{"compound": "amorphous Si62Ti23Sc11Mg4 oxynitride with 27% N", "method": "ML-DFT (r2SCAN)", "remark": "a learned potential made the glass", "energy of formation (E_form) [eV atom⁻¹]": -2.46}